ML-r2SCAN with HSE06 band edges gives the β-Ga$_2$O$_3$(010)/molybdenum disilicide interface (remark: this method failed a lab check) a p-SBH of 3.80 eV.
ML-r2SCAN with HSE06 band edges gives ErH2 on c-BN(001) (remark: this method failed a lab check; 4f levels left out) a p-SBH of 2.86 eV.
ML-r2SCAN with HSE06 band edges predicts that the zinc oxide (000$\bar{1}$)/Nb$_3$Au$_2$ interface (remark: this method failed a lab check) has a p-SBH of 2.33 eV.
ML-r2SCAN with HSE06 band edges gives WB on GaN(000-1) (remark: this method failed a lab check) a p-SBH of 2.61 eV.
ML-r2SCAN with HSE06 band edges predicts that the InGaP$_2$(001)/PtSn interface (remark: this method failed a lab check) has a p-SBH of 0.78 eV.
ML-r2SCAN with HSE06 band edges gives the zinc sulfide (110)/ZrZn interface (remark: this method failed a lab check) a p-SBH of 2.26 eV.
ML-r2SCAN with HSE06 band edges gives the aluminum nitride (000$\bar{1}$)/MgEr interface (remark: this method failed a lab check; 4f levels left out) a p-SBH of 3.81 eV.
ML-r2SCAN with HSE06 band edges gives LaPd3 on AlGaN2(0001) (remark: this method failed a lab check) a p-SBH of 2.68 eV.
ML-r2SCAN with HSE06 band edges predicts that the β-Ga$_2$O$_3$(010)/niobium interface (remark: this method failed a lab check) has a p-SBH of 4.04 eV.
ML-r2SCAN with HSE06 band edges predicts that the germanium(110)/NbGa$_3$ interface (remark: this method failed a lab check) has a p-SBH of 0.11 eV.
ML-r2SCAN with HSE06 band edges predicts that the gallium nitride (000$\bar{1}$)/ScNiSi interface (remark: this method failed a lab check) has a p-SBH of 2.59 eV.
ML-r2SCAN with HSE06 band edges gives the β-Ga$_2$O$_3$(100)/rhenium monosilicide interface (remark: this method failed a lab check) a p-SBH of 3.87 eV.
ML-r2SCAN with HSE06 band edges gives the AlGaN$_2$(10$\bar{1}$0)/Pt$_2$Te$_3$ interface (remark: this method failed a lab check) a p-SBH of 1.98 eV.
ML-r2SCAN with HSE06 band edges predicts that the silicon(110)/purple plague interface, with S segregated at the interface (remark: this method failed a lab check) has a p-SBH of 0.57 eV.
ML-r2SCAN with HSE06 band edges predicts that the O-terminated diamond(111)/gadolinium diboride interface (remark: this method failed a lab check; 4f levels left out) has a p-SBH of 1.78 eV.
ML-r2SCAN with HSE06 band edges predicts that the c-BN(001)/ScIn$_3$ interface (remark: this method failed a lab check) has a p-SBH of 2.85 eV.